Surrogate-model predictions

ML-estimated r2SCAN+rVV10 run on orthorhombic V6Si5 (110) on a tetragonal Hf5Te4 (110) substrate finished: work of separation (WoS) = 1.67 J/m2
ML-estimated r2SCAN+rVV10 run on tetragonal FeNi (100) on a monoclinic TiS3 (10-1) substrate (remark: this method failed a lab check: work of separation) finished: work of separation (WoS) = 2.65 J/m2
ML-estimated r2SCAN+rVV10 run on C2/m TaSb2(001) on Pm-3m BaSnO3(110) (remark: this method failed a lab check: work of separation) finished: work of separation (WoS) = 3.03 J/m2
ML-estimated r2SCAN+rVV10 run on tetragonal CoPt (100) on a monoclinic Ni3Sn4 (001) substrate finished: work of separation (WoS) = 3.29 J/m2
ML-estimated r2SCAN+rVV10 run on P6/mmm ScB2(0001) on Pm-3m CuAu3(111) finished: work of separation (WoS) = 3.62 J/m2
ML-estimated r2SCAN+rVV10 run on hexagonal NiAs (10-11) on a monoclinic HfS3 (001) substrate (remark: this method failed a lab check: work of separation) finished: work of separation (WoS) = 0.87 J/m2
ML-estimated r2SCAN+rVV10 run on Fm-3m PrH2(110) on F-43m InSb(110) (remark: this method failed a lab check: work of separation) finished: work of separation (WoS) = 1.12 J/m2
ML-estimated r2SCAN+rVV10 run on orthorhombic Ca2Sn (001) on a 4H SiC (11-20) substrate finished: work of separation (WoS) = 1.62 J/m2
ML-estimated r2SCAN+rVV10 run on cubic Ir (100) on a tetragonal ZrH2 (101) substrate finished: work of separation (WoS) = 4.4 J/m2
ML-estimated r2SCAN+rVV10 run on tetragonal TiAl (110) on an orthorhombic BaMgF4 (010) substrate (remark: this method failed a lab check: work of separation) finished: work of separation (WoS) = 0.66 J/m2
ML-estimated r2SCAN+rVV10 run on tetragonal Si3Ge (210) [diamond structure (310)] on a rock-salt LiF (100) substrate finished: work of separation (WoS) = 0.39 J/m2
ML-estimated r2SCAN+rVV10 run on B2 ErMg (110) on a cubic Y2O3 (110) substrate (remark: this method failed a lab check: work of separation) finished: work of separation (WoS) = 1.89 J/m2